Reminder to self: ML-estimated electrical resistivity of LaMg12Ru4 = 65 μΩ cm.

Reminder to self: ML-estimated electrical resistivity of Al2Si = 14.2 μΩ cm.

Reminder to self: ML-estimated electrical resistivity of Ni3Se1.2O2.8 = 11.2 μΩ cm.